Estimated by a model fitted to DFT

α-aluminium oxide, defect pair of beryllium in an interstitial position and a vacancy on the aluminum sublattice by ML-predicted HSE06 (remark: shallow levels aren't counted) => transition level ε(−1/0) measured from the VBM 1.44 eV
c-indium sesquioxide, defect pair of beryllium replacing indium and aluminum replacing indium by surrogate HSE06 (remark: shallow levels aren't counted) => transition level ε(0/+1) measured from the VBM 0.99 eV
h-boron nitride (P6_3/mmc), defect pair of fluorine in an interstitial position and beryllium replacing boron by ML-predicted HSE06 (remark: shallow levels aren't counted) => transition level ε(−2/0) measured from the VBM 2.7 eV
wurtzite aluminium nitride (P6_3mc), defect pair of iron replacing aluminum and barium replacing aluminum by estimated HSE06 (remark: shallow levels aren't counted) => transition level ε(+1/+2) measured from the VBM 0.22 eV
HfZrO4 (Pc), Mn on Hf's site next to Ta on Zr's site, an ordered alloy by ML-HSE06 (remark: shallow levels aren't counted) => transition level ε(+2/+3) measured from the VBM 0.44 eV
beta-trisilicon tetranitride (P6_3/m), defect pair of chromium in an interstitial position and titanium replacing silicon by ML-estimated HSE06 (remark: shallow levels aren't counted) => transition level ε(−1/0) measured from the VBM 4.03 eV
2H-WSe2 (P63/mmc), Re on W's site next to Zr on W's site by ML-estimated HSE06 (remark: shallow levels aren't counted) => transition level ε(−1/0) measured from the VBM 0.17 eV
orthorhombic hafnium dioxide (Pca2_1), defect pair of interstitial oxygen and indium replacing hafnium by estimated HSE06 (remark: shallow levels aren't counted) => transition level ε(−1/+1) measured from the VBM 1.21 eV
ZB gallium monoarsenide, defect pair of niobium replacing gallium and an arsenic-on-gallium antisite by ML-predicted HSE06 (remark: shallow levels aren't counted) => transition level ε(0/+1) measured from the VBM 0.79 eV
low quartz (silicon(IV) oxide), defect pair of nitrogen in an interstitial position and a vacancy on the silicon sublattice by ML-predicted HSE06 (remark: shallow levels aren't counted) => transition level ε(0/+1) measured from the VBM 2.67 eV
hexagonal lanthanum(III) oxide, defect pair of potassium in an interstitial position and nitrogen replacing oxygen by ML-estimated HSE06 (remark: shallow levels aren't counted) => transition level ε(+3/+5) measured from the VBM 1.62 eV
alpha-quartz GeO2 (P3121), S on O's site next to a vacancy of Ge by estimated HSE06 (remark: shallow levels aren't counted) => transition level ε(−2/0) measured from the VBM 4.28 eV
cubic yttrium(III) oxide, defect pair of nickel in an interstitial position and silicon replacing yttrium by ML-estimated HSE06 (remark: shallow levels aren't counted) => transition level ε(+2/+3) measured from the VBM 1.81 eV
wurtzite zinc monoxide (P6_3mc), defect pair of a vacancy on the oxygen sublattice and boron replacing zinc by ML-estimated HSE06 (remark: shallow levels aren't counted) => transition level ε(+1/+3) measured from the VBM 1.71 eV
β-Ga2O3 (C2/m), interstitial Mn next to interstitial N by ML-HSE06 (remark: shallow levels aren't counted) => transition level ε(+2/+3) measured from the VBM 1.01 eV
zinc-blende InP (F-43m), Ag on In's site next to Cd on In's site by ML-predicted HSE06 (remark: shallow levels aren't counted) => transition level ε(−1/0) measured from the VBM 0.15 eV
zinc-blende boron monoarsenide, defect pair of zirconium replacing boron and tungsten replacing boron by ML-predicted HSE06 (remark: shallow levels aren't counted) => transition level ε(0/+1) measured from the VBM 1.71 eV
monoclinic indium gallium zinc oxide (P2/m), defect pair of magnesium replacing gallium and lithium replacing gallium, chemically ordered alloy by estimated HSE06 (remark: shallow levels aren't counted) => transition level ε(0/+1) measured from the VBM 0.33 eV
diamond cubic elemental silicon, defect pair of interstitial silicon and potassium in an interstitial position by ML-predicted HSE06 (remark: shallow levels aren't counted) => transition level ε(0/+1) measured from the VBM 0.65 eV
sinoite (disilicon dinitride oxide), defect pair of hydrogen in an interstitial position and copper replacing silicon by ML-predicted HSE06 (remark: shallow levels aren't counted) => transition level ε(0/+1) measured from the VBM 0.21 eV
wurtzite gallium mononitride (P6_3mc), defect pair of manganese in an interstitial position and lutetium replacing gallium by ML-HSE06 (remark: shallow levels aren't counted) => transition level ε(+1/+2) measured from the VBM 1.62 eV
molybdenite (molybdenum(IV) sulfide) (P6_3/mmc), defect pair of strontium replacing molybdenum and arsenic replacing molybdenum by surrogate HSE06 (remark: shallow levels aren't counted) => transition level ε(−3/−2) measured from the VBM 1.42 eV
HfSiO4 (I41/amd), Mn on Hf's site next to W on Hf's site by estimated HSE06 (remark: shallow levels aren't counted) => transition level ε(−4/−3) measured from the VBM 6.83 eV
C (Fd-3m), Sn on C's site next to interstitial Cu by ML-estimated HSE06 (remark: shallow levels aren't counted) => transition level ε(0/+1) measured from the VBM 3.4 eV
monoclinic zirconium oxide, defect pair of lithium in an interstitial position and tungsten replacing zirconium by estimated HSE06 (remark: shallow levels aren't counted) => transition level ε(+1/+2) measured from the VBM 3.32 eV
3C-carborundum (F-43m), defect pair of phosphorus replacing silicon and silver replacing silicon by estimated HSE06 (remark: shallow levels aren't counted) => transition level ε(−1/0) measured from the VBM 1.09 eV
anatase titanium(IV) oxide, defect pair of nitrogen in an interstitial position and lithium in an interstitial position by estimated HSE06 (remark: shallow levels aren't counted) => transition level ε(+4/+5) measured from the VBM 1.1 eV
rutile SnO2 (P42/mnm), S on O's site next to interstitial C by ML-estimated HSE06 (remark: shallow levels aren't counted) => transition level ε(+2/+4) measured from the VBM 1.81 eV
bixbyite scandium(III) oxide, defect pair of tantalum replacing scandium and chlorine replacing oxygen by ML-HSE06 (remark: shallow levels aren't counted) => transition level ε(−2/−1) measured from the VBM 5.54 eV